ML estimates for materials that may not exist

Crystal, Method, Remark, Work of separation [J/m²]
stack of two Ta2Te3 monolayers, ML-r²SCAN+rVV10, this method failed a lab check, 0.352
stack of two NaI2O4F7 monolayers, ML-r²SCAN+rVV10, this method failed a lab check, 0.325
stack of two RbCSO3Cl3 monolayers, ML-r²SCAN+rVV10, this method failed a lab check, 0.146
stack of two YS2Se monolayers, ML-r²SCAN+rVV10, this method failed a lab check, 0.359
stack of two Ta3I8 monolayers, ML-r²SCAN+rVV10, this method failed a lab check, 0.251
bilayer Bi2TeS2, ML-r²SCAN+rVV10, this method failed a lab check, 0.278
stack of two Fe3Te4 monolayers, ML-r²SCAN+rVV10, this method failed a lab check, 0.386
stack of two CoO(OH) monolayers, ML-r²SCAN+rVV10, this method failed a lab check, 0.877
stack of two LiAlP2S6 monolayers, ML-r²SCAN+rVV10, this method failed a lab check, 0.230
bilayer MgAsSe3, ML-r²SCAN+rVV10, this method failed a lab check, 0.242
stack of two TiRhTe3 monolayers, ML-r²SCAN+rVV10, this method failed a lab check, 0.390
bilayer TiCl2, ML-r²SCAN+rVV10, this method failed a lab check, 0.198
stack of two AlTeBr monolayers, ML-r²SCAN+rVV10, this method failed a lab check, 0.187
bilayer PbBi2S4, ML-r²SCAN+rVV10, this method failed a lab check, 0.280
bilayer Pd3Se2O6Cl2, ML-r²SCAN+rVV10, this method failed a lab check, 0.323
stack of two Ca(OLi)2 monolayers, ML-r²SCAN+rVV10, this method failed a lab check, 0.380
stack of two CoTe2 monolayers, ML-r²SCAN+rVV10, this method failed a lab check, 0.786
bilayer NbTe4Br, ML-r²SCAN+rVV10, this method failed a lab check, 0.293
bilayer FeBiTe3, ML-r²SCAN+rVV10, this method failed a lab check, 0.332
stack of two InOBr monolayers, ML-r²SCAN+rVV10, this method failed a lab check, 0.214
bilayer CuPb2O2Br2, ML-r²SCAN+rVV10, this method failed a lab check, 0.298
stack of two TaTe4Se monolayers, ML-r²SCAN+rVV10, this method failed a lab check, 0.338
stack of two Al4Te3Se3 monolayers, ML-r²SCAN+rVV10, this method failed a lab check, 0.245
stack of two InAsS3 monolayers, ML-r²SCAN+rVV10, this method failed a lab check, 0.270
stack of two HfCl2 monolayers, ML-r²SCAN+rVV10, this method failed a lab check, 0.256
stack of two ZrTe monolayers, ML-r²SCAN+rVV10, this method failed a lab check, 0.493
stack of two FeMoTe4 monolayers, ML-r²SCAN+rVV10, this method failed a lab check, 0.355
stack of two NbSe4I monolayers, ML-r²SCAN+rVV10, this method failed a lab check, 0.269
stack of two NpCl3 monolayers, ML-r²SCAN+rVV10, this method failed a lab check, 0.301
stack of two CoNiSe4 monolayers, ML-r²SCAN+rVV10, this method failed a lab check, 0.686
stack of two ZnAl2S4 monolayers, ML-r²SCAN+rVV10, this method failed a lab check, 0.449
stack of two ScSBr monolayers, ML-r²SCAN+rVV10, this method failed a lab check, 0.214